Task: estimate the ML-DFT-HSE06 result for orthorhombic NaAc$_{3}$O$_{4}$Br$_{2}$ (#38).
Answer: estimated E$_{g}$ 4.6 eV

Task: estimate the ML-DD-RSH-CAM with spin-orbit coupling result for Cs2TlSc3F12 (P21).
Answer: estimated E$_{g}$ 9.2 eV

Q: What does ML-DFT-HSE06 give for orthorhombic GaMoO$_{4}$ (#65)?
A: The estimated E$_{g}$ is 1.8 eV.

Task: estimate the ML-DD-RSH-CAM with spin-orbit coupling result for Ba4Mg2Ta12P6O51 (P41).
Answer: estimated E$_{g}$ 6.0 eV

Q: What does ML-DFT-HSE06 give for MgBe2N2 (P-3m1)?
A: The estimated E$_{g}$ is 5.6 eV.

Q: What does ML-DFT-HSE06 give for TlScP2S6 (P21)?
A: The estimated E$_{g}$ is 2.9 eV.

Task: estimate the ML-DFT-HSE06 result for orthorhombic Zr$_{2}$SnO$_{5}$ (#59).
Answer: estimated E$_{g}$ 2.7 eV

Q: What does ML-DD-RSH-CAM with spin-orbit coupling give for monoclinic Li$_{5}$TaO$_{5}$ (#12)?
A: The estimated E$_{g}$ is 7.1 eV.

Q: What does ML-DFT-HSE06 give for cubic Na$_{4}$Ga$_{3}$Ge$_{3}$O$_{12}$I (#218)?
A: The estimated E$_{g}$ is 4.5 eV.

Task: estimate the ML-DFT-HSE06 result for CuB2O8N8 (#12).
Answer: estimated E$_{g}$ 3.6 eV

Task: estimate the ML-DFT-HSE06 result for rhombohedral Na$_{3}$Cr$_{4}$Se$_{8}$ (#166).
Answer: estimated E$_{g}$ 0.0 eV

Q: What does ML-HSEsol give for orthorhombic Ba$_{3}$CaMn$_{4}$Nb$_{4}$N$_{12}$ (#41)?
A: The estimated E$_{g}$ is 1.9 eV.

Task: estimate the ML-DFT-HSE06 result for monoclinic U$_{5}$AsP$_{3}$ (#8).
Answer: estimated E$_{g}$ 0.0 eV

Task: estimate the ML-DFT-HSE06 result for trigonal Cs$_{4}$Li$_{2}$La$_{2}$Ti$_{2}$I$_{15}$Br (#164).
Answer: estimated E$_{g}$ 2.4 eV

Q: What does ML-DFT-HSE06 give for Cd5Rh6 (C2)?
A: The estimated E$_{g}$ is 0.0 eV.

Q: What does ML-DFT-HSE06 give for rhombohedral Ca$_{2}$TaWO$_{6}$ (#146)?
A: The estimated E$_{g}$ is 1.9 eV.

Task: estimate the ML-DFT-HSE06 result for RbK2Tl3F12 (#166).
Answer: estimated E$_{g}$ 4.6 eV

Task: estimate the ML-DD-r2SCANH with spin-orbit coupling result for hexagonal Ba$_{3}$YB$_{9}$O$_{18}$ (#176).
Answer: estimated E$_{g}$ 9.1 eV

Q: What does ML-DFT-HSE06 give for SrAsSeO6 (I4mm)?
A: The estimated E$_{g}$ is 0.4 eV.

Task: estimate the ML-DD-RSH-CAM result for monoclinic Sr$_{3}$BN$_{3}$ (#14).
Answer: estimated E$_{g}$ 2.8 eV

Q: What does ML-DFT-HSE06 give for orthorhombic SbPO$_{4}$ (#62)?
A: The estimated E$_{g}$ is 5.5 eV.

Q: What does ML-DFT-HSE06 give for tetragonal CaEu$_{3}$Hf$_{8}$Zn$_{4}$O$_{24}$ (#76)?
A: The estimated E$_{g}$ is 2.0 eV.

Task: estimate the ML-DFT-HSE06 result for triclinic Al$_{2}$Ge$_{5}$Te$_{13}$ (#2).
Answer: estimated E$_{g}$ 0.9 eV

Task: estimate the ML-DFT-HSE06 result for Sn4Ru2PbO13 (P21).
Answer: estimated E$_{g}$ 1.8 eV

Task: estimate the ML-DFT-HSE06 result for triclinic InGa$_{9}$(OH)$_{10}$F$_{20}$ (#2).
Answer: estimated E$_{g}$ 5.5 eV

Task: estimate the ML-HSEsol result for NbBi2RhO7 (P2).
Answer: estimated E$_{g}$ 2.3 eV

Task: estimate the ML-DFT-HSE06 result for hexagonal ScTi$_{2}$B$_{6}$ (#191).
Answer: estimated E$_{g}$ 0.0 eV

Q: What does ML-DFT-HSE06 give for tetragonal Ni$_{24}$HfSn$_{7}$O$_{40}$ (#119)?
A: The estimated E$_{g}$ is 3.2 eV.

Q: What does ML-G0W0 with spin-orbit coupling give for rhombohedral B$_{4}$As$_{2}$O$_{9}$ (#148)?
A: The estimated E$_{g}$ is 7.4 eV.

Q: What does ML-DFT-HSE06 give for C8H15ClN4O3 (P-1)?
A: The estimated E$_{g}$ is 4.5 eV.

Q: What does ML-G0W0 with spin-orbit coupling give for rhombohedral AuInO$_{2}$ (#166)?
A: The estimated E$_{g}$ is 1.2 eV.

Q: What does ML-DFT-HSE06 give for Ca2EuCdO4 (I-42m)?
A: The estimated E$_{g}$ is 0.5 eV.